According to ML-r²SCAN with HSE06 band edges, P on In's site in In3AlP4 (P-43m) (remark: further charges may be stable) has a transition level above valence band (+1/0) of 1.29 eV. According to ML-r²SCAN+rVV10 with HSE06 band edges, a tin interstitial (Sn_i) in SnCu2CaS4 (I-42m) (remark: further charges may be stable) has a transition level above valence band (+1/0) of 1.00 eV.